Output of a DFT surrogate for known or invented materials (not calculations).

Hg2Br3F (C2/m), at 300 K; ML-r2SCAN+rVV10; frequency ω at which the normalized cumulative κL reaches 90%: 72.7 cm⁻¹
Lu2ScAlO6 (P21/c), at 300 K; ML-r2SCAN; frequency ω at which the normalized cumulative κL reaches 90%: 230 cm⁻¹